Machine-learning estimates, not calculations

polar orthorhombic HfO2 (Pca21), one Te atom in place of a host O atom and the Re_Hf substitutional defect on neighbouring sites / ML-estimated HSE06 (remark: shallow levels aren't counted) / transition level above valence band (+1/0): 3.8 eV